Estimates for ideal, clean interfaces

compound & functional & remark & work of separation W$_{sep}$ [J m⁻²] \\
\hline
tetragonal Hf$_3$Ge(110)/cubic TaIr$_3$(110) interface & ML-estimated r²SCAN+rVV10 & - & 6.38 \\
cubic TiIr$_3$(100)/cubic sodium fluoride (100) interface & ML-estimated r²SCAN+rVV10 & this method failed a lab check: work of separation & 0.5 \\
Fm-3m Cs2PbCl6(100) on R-3c Ga2O3(01-12) & ML-estimated r²SCAN+rVV10 & - & 0.3 \\
Pnma Ru2Si(100) on F-43m GaAs(110) & ML-estimated r²SCAN+rVV10 & this method failed a lab check: work of separation & 2.94 \\
cubic silver(110)/orthorhombic dicobalt silicide (001) interface & ML-estimated r²SCAN+rVV10 & - & 2.33 \\
tungsten(111) [Pm-3n]/tetragonal lutetium orthovanadate (100) interface & ML-estimated r²SCAN+rVV10 & this method failed a lab check: work of separation & 2.04 \\
cubic PrCd(100)/cubic copper niobium selenide (100) interface & ML-estimated r²SCAN+rVV10 & this method failed a lab check: work of separation & 2.15 \\
trigonal tantalum hemicarbide (01-11)/cubic lead sulfide (100) interface & ML-estimated r²SCAN+rVV10 & this method failed a lab check: work of separation & 1.98 \\
hexagonal palladium silicide (0001)/rhombohedral Bi$_3$Se$_4$(0001) interface & ML-estimated r²SCAN+rVV10 & - & 1.2 \\
cubic terbium monotelluride (100)/cubic scandium oxide (100) interface & ML-estimated r²SCAN+rVV10 & this method failed a lab check: work of separation & 1.17 \\
monoclinic hafnium trisulfide (001)/tetragonal magnesium fluoride (101) interface & ML-estimated r²SCAN+rVV10 & - & 0.24 \\
monoclinic Nb$_2$Se(001)/cubic VTc(100) interface & ML-estimated r²SCAN+rVV10 & - & 2.92 \\